Output of a DFT surrogate for possibly hypothetical materials (not first-principles results):

ML-HSE06 hybrid DFT predicts that Sn on Sb's site in GaAl3Sb4 (P-43m) (remark: further charges may be stable) has a (-1/0) CTL above the VBM of 0.11 eV.
ML-r2SCAN meta-GGA predicts that a film of crystalline Hf3TiTl4 on a-HfO2 (remark: a learned potential made the glass; this method failed a lab check) has a gate electrode EWF of 3.62 eV.
ML-r2SCAN meta-GGA gives AuGaSiO5 (Pnma) an effective mass of electrons of 2.43 m_0.
ML-r2SCAN meta-GGA gives RhNi6Co (P4/mmm) a Drude plasma energy ħΩ_p of 6.09 eV.
ML-r2SCAN meta-GGA gives Sc5SiSe5 (C2/m) a ΔHf of -1.76 eV per atom.
ML-r2SCAN meta-GGA predicts that ZnMg6Ca2 (C2/m) has a Drude plasma energy ħΩ_p of 4.97 eV.
ML-r2SCAN+rVV10 predicts that ML Bi2Te3 supported on ZrSiTe has an unrelaxed work of separation W_sep of 0.27 J/m2.
an ML model of a dielectric-dependent hybrid with spin–orbit coupling predicts that the β-(In0.25Ga0.75)2O3/β-(Al0.625Ga0.375)2O3 heterojunction, coherently strained to (010)-oriented β-Al0.75In0.5Ga0.75O3 (remark: this method failed a lab check) has a conduction-band offset (β-Al1.25Ga0.75O3 minus β-In0.5Ga1.5O3) of 1.61 eV.
ML-RPBE gives the (111) V2Eu2O7 surface (Fd-3m) a DFT-RPBE adsorption energy E_ads of H of -0.83 eV.
ML-r2SCAN meta-GGA gives La2SrO3S (R3m) a r2SCAN high-frequency relative permittivity of 4.40.
ML-r2SCAN meta-GGA predicts that the point defect V_B^{×} in Ti2LaB2 (P3m1) (B-rich) has an E_f of 2.60 eV.
ML-r2SCAN meta-GGA predicts that CsK3CaBe2F10 (P3) has an effective mass of electrons of 0.58 m_0.